Surrogate-model predictions for known or invented materials (not first-principles results):

1. NiFe2Cl6 (P2/m): ML-HSE06 hybrid DFT predicted band gap 3.25 eV
2. Rb3CrF7 (P4/mbm): ML-r2SCAN+U predicted band gap 0.85 eV
3. Ba2Eu3Si7 (11-21) surface (P-62m): ML-r2SCAN meta-GGA surface energy 0.77 J/m2
4. AlRhSe3 (10-14) surface (R3m): ML-r2SCAN meta-GGA surface energy 0.66 J/m2
5. Zn0.625Hg0.375Se/Cd0.5Mg0.5Se0.625Te0.375, coherently strained to (001)-oriented CdSe0.5Te0.5: ML-HSE06 with spin–orbit coupling (remark: this method failed a lab check) hole barrier from the first layer into the second 0.36 eV
6. SrY3GaS3 (P2/m): ML-r2SCAN+rVV10 mean linear thermal expansion at 300 K 11.0 ppm/K
7. YSnBi (Cmcm), migration of the yttrium vacancy, path: the easiest: ML-r2SCAN+rVV10 on a learned potential's paths migration barrier 1.80 eV
8. CuMgF5 (Immm): ML-r2SCAN meta-GGA mean electron mass 3.8 m_e